Surrogate-model predictions

- K2Se(110) (Fm-3m) on top of Li3N(10-10) (P6/mmm): ML-predicted r2SCAN+rVV10 interface separation energy 0.36 J/m2
- I4/mcm Cr5B3(101) on F-43m AlAs(100): ML-predicted r2SCAN+rVV10 (remark: this method failed a lab check: work of separation) interface separation energy 3.22 J/m2
- LuPd(110) (Pm-3m) on top of KNdTe2(10-14) (R-3m): ML-predicted r2SCAN+rVV10 (remark: this method failed a lab check: work of separation) interface separation energy 1.05 J/m2
- PdGe(011) (Pnma) on top of La3TaO7(001) (Cmcm): ML-predicted r2SCAN+rVV10 (remark: this method failed a lab check: work of separation) interface separation energy 1.1 J/m2
- Dy(0001) (P63/mmc) on top of CaZn2As2(10-11) (P-3m1): ML-predicted r2SCAN+rVV10 (remark: this method failed a lab check: work of separation) interface separation energy 1.68 J/m2
- Fm-3m Cu(100) on Fm-3m NdTe(100): ML-predicted r2SCAN+rVV10 interface separation energy 1.62 J/m2
- Co2MnSn(111) (Fm-3m) on top of PbS(111) (Fm-3m): ML-predicted r2SCAN+rVV10 (remark: this method failed a lab check: work of separation) interface separation energy 1.92 J/m2
- CoSi2(110) (Fm-3m) on top of ZrB2(10-11) (P6/mmm): ML-predicted r2SCAN+rVV10 interface separation energy 3.66 J/m2
- Gd2BiO2(101) (I4/mmm) on top of Pd(110) (Fm-3m): ML-predicted r2SCAN+rVV10 interface separation energy 2.5 J/m2
- YIr2(100) (Fd-3m) on top of La3TaO7(100) (Cmcm): ML-predicted r2SCAN+rVV10 (remark: this method failed a lab check: work of separation) interface separation energy 2.41 J/m2
- Ga(010)/TaC(001): ML-predicted r2SCAN+rVV10 (remark: this method has passed no lab check, and failed one on pairs that react) work of interfacial separation per unit area 1.64 J/m2
- TbMg(111) (Pm-3m) on top of SnTe(100) (Fm-3m): ML-predicted r2SCAN+rVV10 (remark: this method failed a lab check: work of separation) interface separation energy 2.24 J/m2